Approximate values from a learned model for possibly hypothetical materials.

ML-r2SCAN run on Sr5Zn4Ag8Au (Pnnm, orthorhombic) finished: unscreened intraband plasma energy = 3.82 eV
ML-r2SCAN+rVV10 run on Ca3OTe2 (C2/c, monoclinic) finished: Poisson ratio (ν) = 0.275
ML-r2SCAN + SOC run on KCs3Cl6 (P21/c, monoclinic) finished: conduction-band spin-splitting coefficient α = 0.0000 eV Å
ML-r2SCAN run on Cs8Li8Mg7CoO16 (Cm, monoclinic) finished: energy by which FM order is favored over the best competing order = -1 meV per magnetic atom
ML-r2SCAN+rVV10 run on Ca2B2Se5 (C2/c, monoclinic) finished: mass per unit volume = 3.92 g/cm³
ML-r2SCAN+rVV10 run on LaGaFe4Co2As3 (P-1, triclinic) finished: maximum local magnetic moment = 2.71 μB
ML-r2SCAN run on Ti2CoRh (Fm-3m) finished: magnitude of the spin polarisation P at the Fermi energy = 47.2 %
ML-r2SCAN+rVV10 run on SbI3(10-11) covered by cubic GeTe(100) finished: minimum interfacial distance = 3.04 angstrom
ML-r2SCAN+rVV10 run on RbTbSe2(10-14) covered by MgAu(100) finished: interface dipole = 1.10 eV
ML-r2SCAN+U run on V3Am(GaO3)4 (C2) finished: bandgap calculated with spin–orbit coupling (SOC) = 0.42 eV
ML-r2SCAN+rVV10 run on Ca3Sr3Bi2P4 (Cc) finished: B = 42 GPa
ML-r2SCAN run on Na2CdMoF8 (P4/nnc) finished: density of states effective mass for electrons = 11.0 mₑ